Within ML-HSE06 + SOC, the In0.1875Al0.25Ga0.5625As–In0.5625Ga0.4375As0.0625P0.9375 heterointerface on GaAs(001) (remark: this method failed a lab check) is found to have an electron barrier from In0.1875Al0.25Ga0.5625As into In0.5625Ga0.4375As0.0625P0.9375 of -0.01 eV.
In0.0625Ga0.9375P0.5625Sb0.4375/GaAs0.125P0.875 on GaAs(001) was studied in ML-HSE06 + SOC (remark: this method failed a lab check), where its electron barrier from In0.0625Ga0.9375P0.5625Sb0.4375 into GaAs0.125P0.875 equals -0.26 eV.